Estimates for ideal, clean interfaces

orthorhombic BaTiO3(010) covered by face-centered cubic Ag(110)
functional: estimated r2SCAN+rVV10
remark: this method failed a lab check: work of separation
work of separation W_sep: 0.9 J m⁻²